Rough figures, taken from calculations and perturbed at random

Within approximate hybrid DFT (HSE06), an Al_Zr center in monoclinic ZrO2 is found to have a transition level above valence band (0/-1) of 1.09 eV.
Within approximate hybrid DFT (HSE06), the N_O–Va_O complex in θ-Al2O3 [No. 12] is found to have a binding energy (positive if they attract) (N_O(-1) + v_O(+2) → N_O–v_O(+1)) of 1.58 eV.
Within approximate hybrid DFT (HSE06), the C_O–Sr_Hf complex in ferroelectric orthorhombic HfO2 (remark: C_O–Sr_Hf(+5) has rearranged away from the named sites; C_O–Sr_Hf(+5) may not be converged; C_O–Sr_Hf(+4) has rearranged away from the named sites; C_O–Sr_Hf(+4) may not be converged) is found to have a transition level above valence band (+5/+4) of 0.34 eV.
Within approximate hybrid DFT (HSE06), Zn on Ga's site in wurtzite GaN [P63mc] is found to have a transition level above valence band (0/-1) of 0.45 eV.